# ML estimates for real and hypothetical materials (not simulated directly)

When amorphous As$_{12}$S$_{45}$Sb$_{16}$Se$_{13}$Si$_{14}$ is calculated with ML-hybrid DFT (HSE06) (remark: a learned potential made the glass), the predicted E$_g$ excluding tail states is 2.6 eV.
We ran ML-DFT (r2SCAN) on HgScTe$_2$ (P-3m1) and found that its modulus of elasticity in shear is 13 GPa.
We ran an ML model of a dielectric-dependent hybrid with spin–orbit coupling on La0.5Bi0.5Al0.5Sc0.5O3/La0.5Y0.5Al0.25Sc0.75O3 on BiAlO3(001) (remark: this method failed a lab check) and found that its valence-band edge of La$_{0.5}$Bi$_{0.5}$Al$_{0.5}$Sc$_{0.5}$O$_3$ above that of La$_{0.5}$Y$_{0.5}$Al$_{0.25}$Sc$_{0.75}$O$_3$ is 0.7 eV.
When ScAl$_6$Zn$_3$HS$_{13}$ (Pm) is calculated with ML-DFT (r2SCAN), the hole effective mass m$_h$* is 2.4 mₑ.
When the (100) surface of PdCuC (P1) is calculated with ML-DFT (r2SCAN), the surface energy is 1.2 J/m^2.
When the IrTiFe$_3$Ga (10-17) surface (R3m) is calculated with ML-DFT (r2SCAN), the surface energy is 2.3 J/m^2.
When K$_4$ZnTePtO$_8$ (Cmcm) is calculated with ML-DFT (r2SCAN), the hole effective mass m$_h$* is 6 mₑ.
We ran ML-r2SCAN+rVV10 on a film of cubic SrSe(100) on tetragonal AlGaAs$_2$(100) [zincblende (110)] (remark: this method failed a lab check) and found that its work of separation (WoS) is 0.4 J/m^2.